A fitted model's guesses for known or invented materials (not calculations):

- GeC2N6H12F6 in C2/m, #12: ML-r²SCAN+rVV10 zone-center wavenumber ν_LO of the highest longitudinal mode 3778 cm^-1
- Dy2Ge4TeSe6 in R3m: ML-r2SCAN meta-GGA zone-center wavenumber ν_LO of the highest longitudinal mode 224 cm^-1
- NaTaO3 (sodium tantalum oxide) in R-3, #148: ML-r2SCAN meta-GGA zone-center wavenumber ν_LO of the highest longitudinal mode 802 cm^-1
- MnCa2SbO6 in P1, #1: ML-r²SCAN+U zone-center wavenumber ν_LO of the highest longitudinal mode 737 cm^-1
- GaScMgO4 in Imma, #74: ML-r2SCAN meta-GGA zone-center wavenumber ν_LO of the highest longitudinal mode 742 cm^-1
- ZrSe2S in P21/m: ML-r²SCAN+rVV10 zone-center wavenumber ν_LO of the highest longitudinal mode 406 cm^-1
- CaPm2O7B2 in R-3c, #167: ML-r2SCAN meta-GGA zone-center wavenumber ν_LO of the highest longitudinal mode 1373 cm^-1
- Li2CsBr3 in Pbcn, #60: ML-r²SCAN+rVV10 zone-center wavenumber ν_LO of the highest longitudinal mode 408 cm^-1
- ZnSiAs2 (zinc silicon diarsenide) in I-42d, #122: ML-r2SCAN meta-GGA zone-center wavenumber ν_LO of the highest longitudinal mode 412 cm^-1
- MnCuCl3 in Pnma, #62: ML-r²SCAN+U zone-center wavenumber ν_LO of the highest longitudinal mode 287 cm^-1
- Ga2MgGeO6 in C2/c, #15: ML-r2SCAN meta-GGA zone-center wavenumber ν_LO of the highest longitudinal mode 888 cm^-1
- Ho2Si2O7 in C2/m, #12: ML-r2SCAN meta-GGA zone-center wavenumber ν_LO of the highest longitudinal mode 1154 cm^-1
- YNa3O3 in P21/c, #14: ML-r2SCAN meta-GGA zone-center wavenumber ν_LO of the highest longitudinal mode 607 cm^-1
- Cd2ZnTe2S in Cmc21: ML-r²SCAN+rVV10 zone-center wavenumber ν_LO of the highest longitudinal mode 307 cm^-1
- melilite-type Be2Gd2GeO7: ML-r2SCAN meta-GGA zone-center wavenumber ν_LO of the highest longitudinal mode 1011 cm^-1
- CsLa(SO4)2 (caesium lanthanum sulfate) in P21/c, #14: ML-r2SCAN meta-GGA zone-center wavenumber ν_LO of the highest longitudinal mode 1253 cm^-1